formula  theory  remark  n-type barrier height [eV]
monolayer MoSSe (S side down) on CoSi2(111)  ML-r2SCAN+rVV10 with HSE06 band edges  this method failed a lab check  0.77
Pt(110)/monolayer GaS junction  ML-r2SCAN+rVV10 with HSE06 band edges  this method failed a lab check  1.03
CoSi2(111)/monolayer WS2 junction  ML-r2SCAN+rVV10 with HSE06 band edges  this method failed a lab check  1.32
Ti(10-11)/monolayer h-BN junction  ML-r2SCAN+rVV10 with HSE06 band edges  this method failed a lab check  1.94
monolayer GaS on Al(100)  ML-r2SCAN+rVV10 with HSE06 band edges  this method failed a lab check  0.84
Au(100)/monolayer SnO junction  ML-r2SCAN+rVV10 with HSE06 band edges  this method failed a lab check  1.57
TiC(100)/monolayer MoSi2N4 junction  ML-r2SCAN+rVV10 with HSE06 band edges  this method failed a lab check  0.77
monolayer ZrSe2 on Cu3Au(111)  ML-r2SCAN+rVV10 with HSE06 band edges  this method failed a lab check  0.23
Cr(100)/monolayer BiOI junction  ML-r2SCAN+rVV10 with HSE06 band edges  this method failed a lab check  -0.69
Ir(100)/monolayer MoSe2 junction  ML-r2SCAN+rVV10 with HSE06 band edges  this method failed a lab check  0.93
WSi2(110)/monolayer MoS2 junction  ML-r2SCAN+rVV10 with HSE06 band edges  this method failed a lab check  0.50
monolayer h-BN on VS2  ML-r2SCAN+rVV10 with HSE06 band edges  this method failed a lab check  3.99
monolayer α-In2Se3 (tetrahedral In down) on PtTe2  ML-r2SCAN+rVV10 with HSE06 band edges  this method failed a lab check  0.39
Bi(01-12)/monolayer ZrSe2 junction  ML-r2SCAN+rVV10 with HSE06 band edges  this method failed a lab check  0.24
Ni(110)/monolayer WSSe (Se side down) junction  ML-r2SCAN+rVV10 with HSE06 band edges  this method failed a lab check  0.93
monolayer GeSe on Re(10-10)  ML-r2SCAN+rVV10 with HSE06 band edges  this method failed a lab check  0.81
Cd(0001)/monolayer PbI2 junction  ML-r2SCAN+rVV10 with HSE06 band edges  this method failed a lab check  -0.31
Co(0001)/monolayer MoS2 junction  ML-r2SCAN+rVV10 with HSE06 band edges  this method failed a lab check  0.68
Al(100)/monolayer MoSSe (S side down) junction  ML-r2SCAN+rVV10 with HSE06 band edges  this method failed a lab check  0.39
Cd(10-10)/monolayer GeSe junction  ML-r2SCAN+rVV10 with HSE06 band edges  this method failed a lab check  0.76
monolayer ZrS3 on NbS2  ML-r2SCAN+rVV10 with HSE06 band edges  this method failed a lab check  1.46
MoSi2(110)/monolayer TiS3 junction  ML-r2SCAN+rVV10 with HSE06 band edges  this method failed a lab check  0.16
Ir(111)/monolayer MoSi2N4 junction  ML-r2SCAN+rVV10 with HSE06 band edges  this method failed a lab check  1.22
Ru(10-10)/monolayer ZrS3 junction  ML-r2SCAN+rVV10 with HSE06 band edges  this method failed a lab check  0.17